# Neural-network predictions (not first-principles results)

ML-r2SCAN+rVV10 run on Co2P2Se6 in R-3 finished: valence-band density-of-states effective mass = 4.8 m_e
ML-r2SCAN run on NbCd4P4IrCO20 in Cm finished: phonon contribution to the Helmholtz free energy (T = 298 K) = 58 meV/atom
ML-r2SCAN run on LaAg3Bi2RhAu2 in P-1 finished: cohesive energy per atom = 3.53 eV atom⁻¹
ML-r2SCAN shifted to the HSE06 gap run on CaSn3Se4 in Pm finished: optical birefringence (λ → ∞) = 0.44
ML-r2SCAN+rVV10 run on Hf14.8Zr13.7Al9.5O43.4N18.6 glass (remark: a learned potential made the glass) finished: mean cationic coordination number ⟨CN⟩ = 5.69
ML-r2SCAN run on HfRuGa in P-62m finished: abs(P(EF)) = 3.5 %
ML-r2SCAN run on Nb8Pd3Au in P4/mmm finished: shear-wave speed cs = 2.30 km s⁻¹
ML-r2SCAN run on K14Rb2CaMg7H8F24 in P21/c finished: sum of infrared (IR) band intensities = 18957 km/mol